Nb5Au3 (I4/mcm), (211) surface by ML-r2SCAN -> surface energy 2.1 J/m2
amorphous Ge19Si13Ga3Se65 by an ML model of a learned potential -> mass per unit volume 3.7 g/cm^3
BaLaCrInSe<sub>6</sub> (P-1, No. 2) by ML-r2SCAN+rVV10 -> shear modulus G 19 GPa
TeMo<sub>2</sub>C<sub>2</sub>O<sub>2</sub>(10-17) (R-3m, No. 166) by ML-r2SCAN -> workfunction 4.9 eV